Machine-learning estimates, not calculations

surrogate r²SCAN+rVV10 run on film of Pt₂Ge (101̄0) on ScNi₂ (100) finished: separation work = 4.7 J m-2
surrogate r²SCAN+rVV10 run on film of CoPt (100) on MnPt (101) finished: separation work = 4 J m-2
surrogate r²SCAN+rVV10 run on film of LiAlSi (110) on Ge (100) finished: separation work = 1.7 J m-2
surrogate r²SCAN+rVV10 run on Fm-3m PbS(100) on P4/nmm AgLaOS(102) finished: separation work = 1 J m-2
surrogate r²SCAN+rVV10 run on film of WB (112) on β-MoTe₂ (001) finished: separation work = 1 J m-2
surrogate r²SCAN+rVV10 run on Ca (001)/Ta-terminated TaN (101̄2) (tungsten carbide type) stack (remark: this method has passed no lab check, and failed one on pairs that react) finished: ideal work of separation (W_sep) = 2.3 J m-2
surrogate r²SCAN+rVV10 run on film of GdGaO₃ (001) on CaF₂ (110) finished: separation work = 1.5 J m-2
surrogate r²SCAN+rVV10 run on film of KH (110) on perovskite CaSnO₃ (001) finished: separation work = 1.1 J m-2
surrogate r²SCAN+rVV10 run on film of Li₃PO₄ (100) on TlF₃ (010) finished: separation work = 0.8 J m-2
surrogate r²SCAN+rVV10 run on film of hexagonal C (0001) on TiRe (111) finished: separation work = 2 J m-2
surrogate r²SCAN+rVV10 run on film of TiH₂ (112) on Cu (111) finished: separation work = 2.4 J m-2
surrogate r²SCAN+rVV10 run on film of NbGa₃ (112) on ZrGeTe₄ (010) (remark: this method failed a lab check: work of separation) finished: separation work = 0.6 J m-2